Output of a DFT surrogate for materials that may not exist

| formula | space group | case | method | lattice thermal conductivity along the c axis [W m-1 K-1] |
|---|---|---|---|---|
| Cs2TeO4 (cesium tellurate) | Pnma | at T = 300 K | ML-r2SCAN | 0.50 |
| Ca3WO6 (tricalcium tungstate) | R-3 | at T = 300 K | ML-r2SCAN | 6.3 |
| Mn2SnO5 | C2/c | at 300 K | ML-r2SCAN | 6.4 |
| YTi2O5 | Cc | at T = 300 K | ML-r2SCAN | 4.1 |
| LaSc2In2CuS6 | Pc | at 300 K | ML-r2SCAN | 0.58 |
| Lu2Ge2O7 (lutetium pyrogermanate) | P21/c | at T = 300 K | ML-r2SCAN | 4.7 |
| Sr4SnWO8 | I41/a | at T = 300 K | ML-r2SCAN | 1.62 |
| CaRuSbO6 | P42nm | at T = 300 K | ML-r2SCAN | 13.7 |
| MgPt3(SO4)6 | R3 | at 300 K | ML-r2SCAN | 1.02 |
| Rb2CuAlAs2 | Ibam | at 300 K | ML-r2SCAN+rVV10 | 1.84 |
| Sr6CaSn(BO3)6 | R-3 | at 300 K | ML-r2SCAN | 1.94 |
| LaSc(AsO4)2 | I-4m2 | at T = 300 K | ML-r2SCAN | 4.8 |
| Al2SeS2 | I41md | at T = 300 K | ML-r2SCAN | 5.3 |
| ordered Sr2Zr0.5Ti0.5O4 | Cmmm | at T = 300 K | ML-r2SCAN+U | 2.79 |
| AlCrS3 | Cmc21 | at T = 300 K | ML-r2SCAN+rVV10 | 18.3 |
| Sn(SeO3)2 | P21/c | at 300 K | ML-r2SCAN | 2.65 |
| Mg3TeO6 | P21/c | at 300 K | ML-r2SCAN | 4.7 |
| Sr3V(BO3)3 | R-3 | at T = 300 K | ML-r2SCAN+U | 2.62 |
| Bi2SiS5 | C2/c | at T = 300 K | ML-r2SCAN | 0.60 |
| Li2ZnO2 | P312 | at 300 K | ML-r2SCAN+U | 7.8 |
| YIn3Se6 | R3 | at T = 300 K | ML-r2SCAN+rVV10 | 1.38 |
| MgIn2SnO6 | R3 | at T = 300 K | ML-r2SCAN+U | 10.4 |
| Li3VS4 | I-42m | at 300 K | ML-r2SCAN+rVV10 | 3.9 |
| SrGeSe3 | Cmce | at T = 300 K | ML-r2SCAN+rVV10 | 0.75 |
| CrBr3 (chromium tribromide) | P63/mcm | at T = 300 K | ML-r2SCAN+U+rVV10 | 4.9 |
| BaMgH3F | Cmcm | at T = 300 K | ML-r2SCAN | 3.18 |
| SrCdAsH | P63mc | at T = 300 K | ML-r2SCAN | 2.70 |
| ScP5 | P21/m | at T = 300 K | ML-r2SCAN | 10.5 |
| Ag3B3P22 | C2 | at T = 300 K | ML-r2SCAN+rVV10 | 1.15 |
| GaIrSe3 | R3m | at T = 300 K | ML-r2SCAN | 2.69 |
| Ba3MnAs2O9 | C2/c | at T = 300 K | ML-r2SCAN+U | 1.42 |
| ZnLu2Te4 | R-3m | at 300 K | ML-r2SCAN+rVV10 | 1.57 |